- Ca3In2P4 in Pnnm, Hf on P's site, in the growth that favours it most: ML-r²SCAN+rVV10 with HSE06 band edges (remark: further charges may be stable) formation energy for E_F in the middle of the band gap 3.45 eV
- monoclinic BaTiSiO5 in C2/c, no. 15, F-on-O substitution (FO), under the most favorable growth conditions for the defect: ML-r²SCAN with HSE06 band edges (remark: further charges may be stable) formation energy for E_F in the middle of the band gap -1.54 eV
- orthorhombic ordered Mg0.5Zn0.5Se in Pna2_1, no. 33, Au-on-Zn substitution (AuZn), under the most favorable growth conditions for the defect: ML-r²SCAN+rVV10 with HSE06 band edges (remark: further charges may be stable) formation energy for E_F in the middle of the band gap 1.00 eV
- Cu2BeSnSe4 in I-4, Yb on Cu's site, in the growth that favours it most: ML-r²SCAN with HSE06 band edges (remark: further charges may be stable) formation energy for E_F in the middle of the band gap 1.52 eV
- orthorhombic La2WO6 in P2_12_12_1, no. 19, La antisite on the W site (LaW), under the most favorable growth conditions for the defect: ML-r²SCAN with HSE06 band edges (remark: further charges may be stable) formation energy for E_F in the middle of the band gap 2.23 eV
- AgZn2AlS4 in Pmn21, N on S's site: an ML model of the study of a defect (r²SCAN, against HSE06's band edges) (remark: further charges may be stable) ΔE_f of the defect at midgap under optimal growth conditions for its formation 2.40 eV
- orthorhombic CdPtP2O7 in Imma, no. 74, F-on-O substitution (FO), under the most favorable growth conditions for the defect: ML-r²SCAN with HSE06 band edges (remark: further charges may be stable) formation energy for E_F in the middle of the band gap 1.72 eV
- NaAgRh2O4 in P1, V on Rh's site, in the growth that favours it most: ML-r²SCAN with HSE06 band edges (remark: further charges may be stable) formation energy for E_F in the middle of the band gap 1.59 eV